# A fitted model's guesses

Formula & Functional & Remark & Hole barrier from the first layer into the second layer [eV] \\
\hline
GaP/GaAsP (P content 62.5%) interface, coherently strained to (110)-oriented GaP & ML-HSE06 + SOC & this method failed a lab check & -0.33 \\
GaP/Si0.78125Ge0.21875 on InP(001) & ML-HSE06 + SOC & this method failed a lab check & -0.20 \\
Al0.4375Ga0.5625Sb/AlAs0.3125Sb0.6875 on InAs(001) & ML-HSE06 + SOC & this method failed a lab check & 0.40 \\
In0.1875Al0.5625Ga0.25As0.9375Sb0.0625/InP interface, coherently strained to (110)-oriented Si & ML-HSE06 + SOC & this method failed a lab check & 0.20 \\
InGaAs (In content 81.25%)/InGaSb (In content 25%) interface, coherently strained to (001)-oriented GaAs & ML-HSE06 + SOC & this method failed a lab check & -0.94 \\
Ge/In0.125Al0.875P0.9375Sb0.0625 interface, coherently strained to (110)-oriented Ge & ML-HSE06 + SOC & this method failed a lab check & 1.29 \\
InAlAs (In content 31.25%)/Al0.625Ga0.375As0.5Sb0.5 interface, coherently strained to (001)-oriented AlP & ML-HSE06 + SOC & this method failed a lab check & -0.66 \\
In0.875Ga0.125As0.8125P0.1875/AlAs0.1875Sb0.8125 on InAs0.0625P0.9375(001) & ML-HSE06 + SOC & this method failed a lab check & -0.30 \\
In0.375Al0.625As0.625P0.375/In0.4375Al0.1875Ga0.375As0.9375Sb0.0625 interface, coherently strained to (001)-oriented In0.375Al0.625As & ML-HSE06 + SOC & this method failed a lab check & -0.45 \\
In0.0625Ga0.9375Sb/In0.4375Al0.5625As0.9375Sb0.0625 on AlSb(001) & ML-HSE06 + SOC & this method failed a lab check & 0.59 \\
AlPSb (Sb content 87.5%)/ZnMgTe (Zn content 18.75%) interface, coherently strained to (001)-oriented ZnTe & ML-HSE06 + SOC & this method failed a lab check & 0.88 \\
In0.875Ga0.125As0.8125P0.1875/AlAsSb (Sb content 75%) interface, coherently strained to (110)-oriented Ge & ML-HSE06 + SOC & this method failed a lab check & -0.27 \\